Estimated by a model fitted to DFT

At the ML-HSE06 level, a defect pair of antisite silicon on the carbon sublattice and chlorine in an interstitial position in 4H-SiC (P63mc) (remark: shallow levels aren't counted) shows a transition level above valence band (+1/-1) of 2.6 eV.
According to ML-estimated HSE06, Mg on B's site next to interstitial Na in h-BN (P63/mmc) has a binding energy (positive if they attract) (Fermi level at the conduction band's bottom) of 1.29 eV.
According to estimated HSE06, a defect pair of boron replacing hafnium and manganese in an interstitial position in o-HfO2 (Pca21) has a binding energy (positive if they attract) (B_Hf(-1) + Mn_i(+4) → B_Hf–Mn_i(+3)) of 3.12 eV.
At the surrogate HSE06 level, a defect pair of niobium replacing silicon and tellurium replacing nitrogen in beta-Si3N4 (P63/m) (remark: shallow levels aren't counted) shows a transition level above valence band (-1/-2) of 4.92 eV.
According to surrogate HSE06, a defect pair of arsenic replacing aluminum and boron replacing aluminum in wurtzite AlN has a binding energy (positive if they attract) (As_Al(0) + B_Al(0) → As_Al–B_Al(0)) of 0.56 eV.
At the ML-HSE06 level, a defect pair of carbon replacing oxygen and strontium replacing silicon in zircon (ZrSiO4) shows a binding energy (positive if they attract) (C_O(+4) + Sr_Si(0) → C_O–Sr_Si(+4)) of 5.88 eV.
At the ML-HSE06 level, a defect pair of indium replacing hafnium and phosphorus replacing silicon in zircon-type HfSiO4 shows a binding energy (positive if they attract) (In_Hf(-1) + P_Si(+1) → In_Hf–P_Si(0)) of 0.45 eV.
According to surrogate HSE06, As on P's site next to O on P's site in zinc-blende InP (F-43m) (remark: shallow levels aren't counted) has a transition level above valence band (+1/0) of 1.15 eV.
At the estimated HSE06 level, a defect pair of fluorine replacing sulfur and niobium replacing molybdenum in 2H-MoS2 shows a binding energy (positive if they attract) (Fermi level at mid-gap) of 0.63 eV.
At the ML-predicted HSE06 level, carbon-vacancy-assisted migration of carbon-site oxygen in diamond-cubic C (neutral) shows a migration barrier of 6.43 eV.
At the ML-estimated HSE06 level, a defect pair of chlorine replacing oxygen and silicon replacing oxygen in wurtzite ZnO (remark: shallow levels aren't counted) shows a transition level above valence band (+3/+1) of 0.55 eV.
At the ML-estimated HSE06 level, a defect pair of niobium replacing indium and a missing gallium atom in InGaZnO4 (P2/m) (chemically ordered alloy) shows a binding energy (positive if they attract) (between neutral defects) of 4.38 eV.
According to estimated HSE06, a defect pair of niobium replacing aluminum and zirconium replacing aluminum in α-Al2O3 (remark: shallow levels aren't counted) has a transition level above valence band (+3/+2) of 3.24 eV.
At the ML-predicted HSE06 level, interstitial Cl next to interstitial F in rutile GeO2 (P42/mnm) (remark: shallow levels aren't counted) shows a transition level above valence band (+2/+1) of 0.35 eV.
According to surrogate r2SCAN, oxygen-vacancy-assisted migration of oxygen-site selenium in tetragonal ZrO2 (+2 charge state) has a migration barrier of 1.96 eV.
At the ML-estimated HSE06 level, Ga on Zr's site next to La on Zr's site in HfZrO4 (Pc) (an ordered alloy) shows a binding energy (positive if they attract) (Ga_Zr(-1) + La_Zr(-1) → Ga_Zr–La_Zr(-2)) of 0.13 eV.
At the estimated HSE06 level, a defect pair of carbon replacing nitrogen and lithium in an interstitial position in sinoite (Si2N2O) shows a binding energy (positive if they attract) (C_N(0) + Li_i(+1) → C_N–Li_i(+1)) of 0.07 eV.
According to estimated HSE06, Li on Y's site next to interstitial H in cubic Y2O3 (Ia-3) has a binding energy (positive if they attract) (Li_Y(-2) + H_i(-1) → Li_Y–H_i(-3)) of -0.5 eV.
At the ML-estimated HSE06 level, a defect pair of bismuth at a substitutional site and palladium at a substitutional site in diamond cubic Si (Fd-3m) (remark: shallow levels aren't counted) shows a transition level above valence band (+1/0) of 0.5 eV.
According to ML-estimated HSE06, Cl migration by the vacancy mechanism in La2O3 (P-3m1) (hexagonal, on O's site, paired with a vacancy of O, charge +1) has a migration barrier of 2.82 eV.
According to surrogate HSE06, a defect pair of tungsten replacing titanium and copper in an interstitial position in anatase TiO2 (remark: shallow levels aren't counted) has a transition level above valence band (+3/+2) of 3.1 eV.
According to estimated HSE06, B on Si's site next to interstitial Ni in zinc-blende SiGe (F-43m) (an ordered alloy) has a binding energy (positive if they attract) (B_Si(-1) + Ni_i(+1) + h⁺ → B_Si–Ni_i(+1)) of 0.56 eV.
At the surrogate HSE06 level, Na on In's site next to interstitial C in bixbyite In2O3 (Ia-3) shows a binding energy (positive if they attract) (Fermi level at the host's own trapped hole's level) of 2.7 eV.
At the estimated HSE06 level, a defect pair of antisite arsenic on the gallium sublattice and lanthanum replacing gallium in ZB GaAs shows a binding energy (positive if they attract) (As_Ga(+1) + La_Ga(0) → As_Ga–La_Ga(+1)) of 0.17 eV.